Properties predicted by machine learning for known or invented materials.

Calculations on Co₃Hf₄Zr in Pmm2 with ML-r2SCAN yield an Im ε_inter at ħω = 5 eV of 9.6.

With ML-r2SCAN, we obtain for Zr₂RuHf in Fm3̄m an Im ε_inter at ħω = 5 eV of 11.6.

With ML-r2SCAN, we obtain for Ag8AuAs2 in Cmmm an Im ε_inter at ħω = 5 eV of 5.10.

Calculations on Mg5PdTl4 in P4/mmm with ML-r2SCAN yield an Im ε_inter at ħω = 5 eV of 1.98.